compound & functional & remark & work of interfacial separation [J m-2] \\
\hline
cubic barium magnesium tungstate (100) on top of cubic chromium nitride (100) & ML-r²SCAN+rVV10 & this method failed a lab check & 2.6 \\